Learned estimates of DFT results for real and hypothetical materials

Crystal; Symmetry; System; Theory; Remark; Result
Ti (titanium); P63/mmc; dilute Ga impurity; ML-DFT (r2SCAN); -; heat of solution with respect to the pure elemental solute -1.15 eV
Co2SiB3; Fmmm; -; ML-DFT (r2SCAN); -; plasma frequency 3.32 eV
Ba2CaWO6 (001) [I4/m] deposited on InN (11-20) [P63mc]; -; -; ML-r2SCAN+rVV10 with HSE06 band edges; -; VBO (Ba2CaWO6 − InN) -1.62 eV
GaAlTe3; Cc; Te on Al's site; ML-r2SCAN+rVV10 with HSE06 band edges; further charges may be stable; (−/0) charge transition level above the VBM 0.57 eV